## scandium selenide (Sc5Se8) (C2/m, no. 12)
ML-r2SCAN+rVV10 results
Debye temperature θD: 261 K

## Ca-Zn-In compound Ca8Zn2In (Imm2, no. 44)
ML-r2SCAN results
Debye temperature θD: 238 K

## YHfMg4Cu5Ag3 (P6/mmm, no. 191)
ML-r2SCAN results
Debye temperature θD: 292 K

## Ge18H36Re8O8S2 (P-1, no. 2)
ML-r2SCAN+rVV10 results
Debye temperature θD: 217 K

## LaTaCo4Al4 (P4/mmm)
ML-r2SCAN results
Debye temperature θD: 412 K

## Ta-Ti-W compound TaTiW6 (R-3m, no. 166)
ML-r2SCAN results
Debye temperature θD: 334 K

## CdLaAu2Si2 (Imm2)
ML-r2SCAN results
Debye temperature θD: 258 K

## CaIrSeO6 (P-31c, no. 163)
ML-r2SCAN results
Debye temperature θD: 432 K

## Mn-Co-Rh compound MnCo4Rh (F-43m, no. 216)
ML-r2SCAN results
Debye temperature θD: 427 K

## Ta3Al3Si3Mo4Os (Fmmm)
ML-r2SCAN results
Debye temperature θD: 468 K

## calcium cobalt gallium oxide (Ca2CoGaO5) (Cmc2_1, no. 36)
ML-r2SCAN+U results
Debye temperature θD: 553 K

## Cu-Ag-Al-Sn compound Cu2Ag2AlSn (I-42d, no. 122)
ML-r2SCAN results
Debye temperature θD: 273 K

## Y5Tl2B8 (R-3m)
ML-r2SCAN results
Debye temperature θD: 435 K

## SiSn4GeO8 (R-3, no. 148)
ML-r2SCAN+U results
Debye temperature θD: 292 K

## barium strontium calcium telluride (Ba3Sr2CaTe6) (C2/m, no. 12)
ML-r2SCAN+rVV10 results
Debye temperature θD: 201 K

## Ca2Ni3Sn (R-3m)
ML-r2SCAN results
Debye temperature θD: 336 K